Recall: the ML-estimated lattice parameter of Pd8.4Be3.6Mo (I4/mmm) is 4.924 ångströms.

P6₃/mcm SrDy₃Bi₅ has a room-temperature ML-estimated lattice parameter a of 0.989 nm.